Estimated by a model fitted to DFT

1. film of Cu₃Au(110) on ScTaO₄(110): estimated r2SCAN+rVV10 (remark: this method failed a lab check: work of separation) ideal work of separation 1.1 J m⁻²